Estimated by a model fitted to DFT

According to ML-predicted r2SCAN+rVV10, hexagonal CuScO2(11-20) on monoclinic HfSe3(001) has a work of separation W_sep of 0.48 J/m2.

At the ML-predicted r2SCAN+rVV10 level, P63/mmc Cr2AlC(0001) on Pnma Co2Si(100) shows a work of separation W_sep of 5.2 J/m2.

At the ML-predicted r2SCAN+rVV10 level, paraelectric BaAl2O4(0001) on pyrite-type RuTe2(111) shows a work of separation W_sep of 0.71 J/m2.

At the ML-predicted r2SCAN+rVV10 level, bcc Li(110) on fcc Co(111) shows a work of separation W_sep of 2.14 J/m2.

At the ML-predicted r2SCAN+rVV10 level, the N-terminated ε-Fe2N-structured Ta2N(11−21)/Sr(111) interface (remark: this method has passed no lab check, and failed one on pairs that react) shows a work of separation W_sep of 1.64 J/m2.

According to ML-predicted r2SCAN+rVV10, hexagonal YGa2(10-11) on body-centered tetragonal In(101) has a work of separation W_sep of 1.5 J/m2.

At the ML-predicted r2SCAN+rVV10 level, tetragonal CoPt(100) on orthorhombic antiperovskite Ba3GeO(010) (remark: this method failed a lab check: work of separation) shows a work of separation W_sep of 1.5 J/m2.

According to ML-predicted r2SCAN+rVV10, cubic YH2(111) on cubic Rb2S(111) (remark: this method failed a lab check: work of separation) has a work of separation W_sep of 0.25 J/m2.

According to ML-predicted r2SCAN+rVV10, Pm-3n Nb3Ge(111) on Pm-3n Nb3Sn(100) has a work of separation W_sep of 4.08 J/m2.

According to ML-predicted r2SCAN+rVV10, cubic ScPt3(100) on fluorite-type NiSi2(111) has a work of separation W_sep of 3.93 J/m2.

According to ML-predicted r2SCAN+rVV10, cubic ThN(100) on hexagonal La(0001) has a work of separation W_sep of 1.97 J/m2.

At the ML-predicted r2SCAN+rVV10 level, marcasite-type NiSb2(101) on fcc Rh(110) shows a work of separation W_sep of 3.18 J/m2.

At the ML-predicted r2SCAN+rVV10 level, cubic GeTe(100) on orthorhombic CaH2(001) shows a work of separation W_sep of 0.55 J/m2.

According to ML-predicted r2SCAN+rVV10, zircon-type TaBO4(110) on tetragonal InPS4(100) has a work of separation W_sep of 0.83 J/m2.

At the ML-predicted r2SCAN+rVV10 level, rhombohedral B6P(10-11) on rhombohedral MgPdF6(01-12) shows a work of separation W_sep of 2.87 J/m2.

At the ML-predicted r2SCAN+rVV10 level, tetragonal TiAl3(101) on bcc V(110) shows a work of separation W_sep of 3.83 J/m2.

According to ML-predicted r2SCAN+rVV10, I4/mcm TiSb2(101) on P63/mmc Ti(10-10) has a work of separation W_sep of 3.25 J/m2.

At the ML-predicted r2SCAN+rVV10 level, the rutile-structured MgF2(100)/Ce(111) interface (remark: this method failed a lab check: a work of adhesion's change between two substrates) shows a work of separation W_sep of 0.64 J/m2.

At the ML-predicted r2SCAN+rVV10 level, cubic ZrRh3(110) on cubic CdTe(110) (remark: this method failed a lab check: work of separation) shows a work of separation W_sep of 2 J/m2.

According to ML-predicted r2SCAN+rVV10, cubic CoSi2(110) on hexagonal Ti(10-11) has a work of separation W_sep of 4.67 J/m2.

According to ML-predicted r2SCAN+rVV10, Fm-3m CsF(110) on P42/mnm TiO2(110) has a work of separation W_sep of 0.65 J/m2.

According to ML-predicted r2SCAN+rVV10, SiO2(001) (P41212) on InSe(0001) (P-6m2) has a work of separation W_sep of 0.54 J/m2.

According to ML-predicted r2SCAN+rVV10, the fluorite-structured BaF2(111)/Li(110) interface (remark: this method failed a lab check: a work of adhesion's change between two substrates) has a work of separation W_sep of 0.58 J/m2.

At the ML-predicted r2SCAN+rVV10 level, tetragonal LuVO4(100) on tetragonal YPO4(100) shows a work of separation W_sep of 1.78 J/m2.

At the ML-predicted r2SCAN+rVV10 level, tetragonal Nb5Se4(100) on cubic Fe(110) shows a work of separation W_sep of 1.99 J/m2.

According to ML-predicted r2SCAN+rVV10, cubic YB6(111) on cubic BaMoO3(111) has a work of separation W_sep of 3.25 J/m2.

According to ML-predicted r2SCAN+rVV10, monoclinic BaBiO3(10-1) on orthorhombic PtO2(010) has a work of separation W_sep of 1.89 J/m2.

According to ML-predicted r2SCAN+rVV10, Fd-3m YRh2(110) on Pca21 HfO2(100) (remark: this method failed a lab check: work of separation) has a work of separation W_sep of 2.03 J/m2.

At the ML-predicted r2SCAN+rVV10 level, L12 ScRh3(110) on bcc Na(100) shows a work of separation W_sep of 1.63 J/m2.

At the ML-predicted r2SCAN+rVV10 level, cubic LaRu2(110) on cubic Y2O3(110) (remark: this method failed a lab check: work of separation) shows a work of separation W_sep of 1.74 J/m2.

At the ML-predicted r2SCAN+rVV10 level, trigonal Ta2C(01-11) on hexagonal La10Si8O3(10-10) shows a work of separation W_sep of 2.47 J/m2.

At the ML-predicted r2SCAN+rVV10 level, fcc Pb(100) on tetragonal TiAl3(001) shows a work of separation W_sep of 1.79 J/m2.